Estimates for ideal, clean interfaces

a film of Au2O3(110) on LiBr(110) was studied in surrogate r²SCAN+rVV10, where its interfacial work of separation equals 1.29 J m⁻².
Fm-3m AcH2(110) on Fm-3m PbF2(110) was studied in surrogate r²SCAN+rVV10 (remark: this method failed a lab check: work of separation), where its interfacial work of separation equals 1.54 J m⁻².
Within surrogate r²SCAN+rVV10, a film of Na(110) on ThP(100) is found to have an interfacial work of separation of 0.64 J m⁻².
Within surrogate r²SCAN+rVV10, a film of Mg(0001) on RhSi(111) is found to have an interfacial work of separation of 2.78 J m⁻².
Within surrogate r²SCAN+rVV10, a film of HoRh(110) on WS2(0001) (remark: this method failed a lab check: work of separation) is found to have an interfacial work of separation of 1.21 J m⁻².
a film of CoPt(100) on Sb2Te3(0001) was studied in surrogate r²SCAN+rVV10 (remark: this method failed a lab check: work of separation), where its interfacial work of separation equals 1.72 J m⁻².
Within surrogate r²SCAN+rVV10, Pm-3m TiRu(110) on I-42d ZnSnAs2(110) (remark: this method failed a lab check: work of separation) is found to have an interfacial work of separation of 2.63 J m⁻².
Within surrogate r²SCAN+rVV10, a film of CrB(010) on Ag2F(10-10) is found to have an interfacial work of separation of 2.95 J m⁻².
Within surrogate r²SCAN+rVV10, Cmcm SrSn(010) on R-3m CuAlO2(01-12) (remark: this method failed a lab check: work of separation) is found to have an interfacial work of separation of 0.82 J m⁻².
Within surrogate r²SCAN+rVV10, the interface between Cd(0001) and GeO2(100) (rutile structure) (remark: this method failed a lab check: a work of adhesion's change between two substrates) is found to have an interfacial work of separation of 0.53 J m⁻².
a film of GaF3(0001) on BaCu2Se2(001) was studied in surrogate r²SCAN+rVV10, where its interfacial work of separation equals 1.32 J m⁻².
a film of CuGaTe2(110) on cubic CdSe(110) was studied in surrogate r²SCAN+rVV10, where its interfacial work of separation equals 0.93 J m⁻².